Estimates, from a fitted model

ML-estimated elastic constant C11 [GPa]
Fe0.48Ni0.52 | 260
MnTaMo | 370
Sr0.9Ca0.1F2 | 130
Mg2Ta4Bi2Pb6O21 | 150